# Learned estimates of DFT results for known or invented materials

Task: estimate the ML-r2SCAN with hybrid band edges result for the a-B2Si2O7/1L MoTe2 interface (remark: a learned potential made the glass; this method failed a lab check).
Answer: conduction band offset (barrier for electrons) 2.87 eV